Properties predicted by machine learning for known or invented materials (not first-principles results)

Ga2(NH2)F5 (space group C2), (20-1) surface by ML-DFT-r2SCAN => ionisation energy 8.86 eV
Li6CdO4 (space group P63mc) by ML-DFT-r2SCAN => effective hole mass 3.3 m_0
In0.75Ga0.25As/Cd0.6875Mg0.3125Se on InAs(110) by ML-HSE06 + spin-orbit coupling (remark: this method failed a lab check) => valence-band edge of In0.75Ga0.25As above that of Cd0.6875Mg0.3125Se 1.12 eV
amorphous Zn0.9Ge0.1O1.1 on monolayer MoS2 by ML-r²SCAN with hybrid band edges (remark: a learned potential made the glass; this method failed a lab check) => conduction band offset (barrier for electrons) 0.57 eV
amorphous As50Al50 oxide by ML-DFT-r2SCAN (remark: a learned potential made the glass) => estimated band gap (tail states included) 3.59 eV
NdHg(100) deposited on Ga4GeO8(20-1) by ML-r²SCAN+rVV10 with HSE06 band edges (remark: this method failed a lab check; 4f levels left out) => n-type Schottky barrier height 0.25 eV
C15H15N3OS (space group P-1) by ML-r²SCAN+rVV10 => me* 6.1 m_0
Sm3NiAlS7 (space group R3) by ML-DFT-r2SCAN => me* 7.2 m_0
orthorhombic In2IrSn (space group Cmcm) by ML-DFT-r2SCAN => electrical resistivity at 300 K 33.1 μΩ cm
glassy Sn27Zn5Ga3.6O64.4 by ML-r²SCAN+rVV10 (remark: a learned potential made the glass) => E_form -1.75 eV/atom
monoclinic PdS3Sn (space group C2/m), at 300 kelvin by ML-r²SCAN+rVV10 => isotopically pure lattice thermal conductivity 11.4 W/(m·K)
glassy Zr16.8Al11.4Sc8.4O63.4 by ML-DFT-r2SCAN (remark: a learned potential made the glass) => static dielectric constant 18.4
GaAsP (P content 43.75%)/ZnTe, strained to InP (001) by ML-HSE06 + spin-orbit coupling (remark: this method failed a lab check) => conduction-band edge of ZnTe above that of GaAs0.5625P0.4375 0.95 eV
monoclinic ordered Bi2S1.5Se1.5 (space group Cm), at 300 kelvin by ML-r²SCAN+rVV10 => isotopically pure lattice thermal conductivity 1.45 W/(m·K)
orthorhombic I3LiSn (space group Cmc2_1) by ML-r²SCAN+rVV10 => me* 0.62 m_0
β-Al0.5In0.25Ga1.25O3/β-(Al0.625Ga0.375)2O3, strained to β-Ga2O3 (001) by an ML model of a dielectric-dependent hybrid + spin-orbit coupling (remark: this method failed a lab check) => conduction-band edge of β-Al1.25Ga0.75O3 above that of β-Al0.5In0.25Ga1.25O3 0.90 eV